Machine-learning estimates, not calculations

At the estimated r2SCAN+rVV10 level, Cmcm YGe(010) on Fm-3m K2Se(110) (remark: this method failed a lab check: work of separation) shows an interfacial work of separation of 0.6 J/m2.
According to estimated r2SCAN+rVV10, Ti(0001) with a Pr(0001) overlayer has an interfacial work of separation of 2.74 J/m2.
At the estimated r2SCAN+rVV10 level, LaGaO₃(001) with a Na₂O(110) overlayer shows an interfacial work of separation of 1.68 J/m2.
At the estimated r2SCAN+rVV10 level, InAs(110) with a Mg₂Si(110) overlayer shows an interfacial work of separation of 1.66 J/m2.
At the estimated r2SCAN+rVV10 level, the interface between Tl(0001) and polar orthorhombic hafnia-structured HfO₂(110) (remark: this method failed a lab check: a work of adhesion's change between two substrates) shows an interfacial work of separation of 0.77 J/m2.
According to estimated r2SCAN+rVV10, Ti₂GaC(0001) with a Ti(0001) overlayer has an interfacial work of separation of 4.36 J/m2.
According to estimated r2SCAN+rVV10, the interface between AgMg(110) and graphite-structured C(0001) (remark: this method failed its lab check) has an interfacial work of separation of 0.36 J/m2.
At the estimated r2SCAN+rVV10 level, Pnma Ni3B(010) on P63/mmc BN(0001) (remark: this method failed a lab check: work of separation) shows an interfacial work of separation of 1.26 J/m2.
At the estimated r2SCAN+rVV10 level, SrSnO₃(001) with a LaPd₃(110) overlayer (remark: this method failed a lab check: work of separation) shows an interfacial work of separation of 2.45 J/m2.
According to estimated r2SCAN+rVV10, β-W(110) with a Nb(110) overlayer has an interfacial work of separation of 4.96 J/m2.
At the estimated r2SCAN+rVV10 level, SrTiO₃(100) with a FeP₂(101) overlayer shows an interfacial work of separation of 1.8 J/m2.
At the estimated r2SCAN+rVV10 level, NbC(100) with a HoTl(100) overlayer shows an interfacial work of separation of 2.57 J/m2.
According to estimated r2SCAN+rVV10, ThRh₃(100) with a CaAg(001) overlayer has an interfacial work of separation of 3.2 J/m2.
According to estimated r2SCAN+rVV10, Mo₂C(101) with a Na(111) overlayer has an interfacial work of separation of 1.53 J/m2.
According to estimated r2SCAN+rVV10, the interface between Re(0001) and W₂C(111) (remark: this method has passed no lab check, and failed one on pairs that react) has an interfacial work of separation of 4.44 J/m2.
According to estimated r2SCAN+rVV10, Fd-3m LaRh2(100) on Pm-3m HoMg(110) has an interfacial work of separation of 3 J/m2.